Estimated by a model fitted to DFT

Crystal; Method; Remark; Work of separation [J/m²]
fcc Pb (111)/monoclinic Y₂Si₂O₇ (010) junction; surrogate r2SCAN+rVV10; this method failed a lab check: work of separation; 0.7
C15 ZrW₂ (110)/tetragonal MoSi₂ (101) junction; surrogate r2SCAN+rVV10; -; 4.8
cubic ScPd₃ (100)/orthorhombic Pd₇Se₄ (010) junction; surrogate r2SCAN+rVV10; -; 3
Fm-3m PaN(111) on P63/mmc Tb(10-10); surrogate r2SCAN+rVV10; -; 3.1
cubic LaSb (100)/cubic antiperovskite Ca₃PN (110) junction; surrogate r2SCAN+rVV10; this method failed a lab check: work of separation; 0.6
anti-ThCr2Si2-type Gd₂BiO₂ (101)/hexagonal AlN (112̄0) junction; surrogate r2SCAN+rVV10; this method failed a lab check: work of separation; 1.7
Chevrel-phase Mo₃Te₄ (101̄1)/cubic LaPb₃ (100) junction; surrogate r2SCAN+rVV10; -; 1.3
R-3m KHoS2(0001) on Pnnm RuSb2(101); surrogate r2SCAN+rVV10; -; 0.3
Ca(001) on KCl(110) (rock salt structure); surrogate r2SCAN+rVV10; this method failed a lab check: a work of adhesion's change between two substrates; 0.5
tetragonal Cr₅B₃ (101)/cubic RbF (100) junction; surrogate r2SCAN+rVV10; this method failed a lab check: work of separation; 0.6
fcc Au (110)/orthorhombic HfSi₂ (010) junction; surrogate r2SCAN+rVV10; -; 3.1
I41md NbAs(101) on Fm-3m HfO2(111); surrogate r2SCAN+rVV10; this method failed a lab check: work of separation; 1.3
rhombohedral RbLuS₂ (0001)/tetragonal PbTiO₃ (100) junction; surrogate r2SCAN+rVV10; -; 0.3
tetragonal Nb₂₁S₈ (100)/hexagonal Nb₃S₄ (112̄0) junction; surrogate r2SCAN+rVV10; -; 2.2
Im-3m V(110) on Fm-3m Pb(111); surrogate r2SCAN+rVV10; -; 2.4
tetragonal Mn₂Au (001)/cubic TmMg (100) junction; surrogate r2SCAN+rVV10; -; 2.8